Values estimated by a neural network for known or invented materials.

Sm on ZnO(10-10); ML-r2SCAN; interface energy -6.8 J/m²
GaN(0001) with an Y2Au overlayer; ML-r2SCAN; interface energy -0.1 J/m²
InP(001) with a NbIr overlayer; ML-r2SCAN; interface energy 0.5 J/m²
Yb3Si5 on 6H-SiC(000-1); ML-r2SCAN; interface energy 2.1 J/m²
ZnTe(110) with an Ag overlayer; ML-r2SCAN; interface energy 0.7 J/m²
Mg on diamond(111); ML-r2SCAN; interface energy 2.9 J/m²
InAlAs2(001) with a Mo3Os overlayer; ML-r2SCAN; interface energy 1.3 J/m²
Ru2Si on Ga2AsSb(001); ML-r2SCAN; interface energy 0.9 J/m²
Si(001) with a Ta2Co overlayer; ML-r2SCAN; interface energy 0.3 J/m²
CdS(10-10) with a ScRh overlayer; ML-r2SCAN; interface energy -0.3 J/m²
AlGaSb2(110) with a CoGa overlayer; ML-r2SCAN; interface energy 0.8 J/m²
CdS(000-1) with a Sc3In overlayer; ML-r2SCAN; interface energy -2.7 J/m²
4H-SiC(0001) with an Au3Cu overlayer; ML-r2SCAN; interface energy 1.4 J/m²
Ni2In3 on 4H-SiC(0001); ML-r2SCAN; interface energy 1.7 J/m²
IrSi on β-Ga2O3(-201); ML-r2SCAN; interface energy 0.6 J/m²
InAlAs2(110) with a ScRh3 overlayer; ML-r2SCAN; interface energy 0.0 J/m²
ZnSe(001) with a Cr3Ge overlayer; ML-r2SCAN; interface energy 1.7 J/m²
c-BN(110) with a Ta2Si overlayer; ML-r2SCAN; interface energy 4.0 J/m²
HfH2 on 4H-SiC(0001); ML-r2SCAN; interface energy 1.9 J/m²
InP(110) with a VPt2 overlayer; ML-r2SCAN; interface energy 0.6 J/m²
InGaAs2(110) with a Cr3Si overlayer; ML-r2SCAN; interface energy 2.1 J/m²
CdZnTe2(001) with a SrVO3 overlayer; ML-r2SCAN; interface energy 0.0 J/m²
BAs(001) with a ScRh overlayer; ML-r2SCAN; interface energy 0.6 J/m²
Si(001) with a Hf5Si3 overlayer, with segregated Sc; ML-r2SCAN; interface energy 0.6 J/m²